Surrogate-model predictions

compound & symmetry & system & theory & binding energy evaluated at the valence band's top [eV] \\
\hline
4H-SiC & P63mc & complex of an extra, interstitial Cr atom and a N interstitial & ML-HSE06 & 0.59 \\